{"compound": "YIn2PrO6", "space_group": "R3", "method": "ML-r²SCAN", "remark": "without LO-TO splitting", "top optical phonon [cm-1]": 603}
{"compound": "CsRb2Sb3O6", "space_group": "C2/c", "method": "ML-r²SCAN", "remark": "without LO-TO splitting", "top optical phonon [cm-1]": 721}
{"compound": "Sr6N3I2Cl", "space_group": "P-3m1", "method": "ML-r²SCAN+rVV10", "remark": "without LO-TO splitting", "top optical phonon [cm-1]": 422}
{"compound": "Al4GeO8", "space_group": "Cmce", "method": "ML-PBEsol+U", "remark": "without LO-TO splitting", "top optical phonon [cm-1]": 903}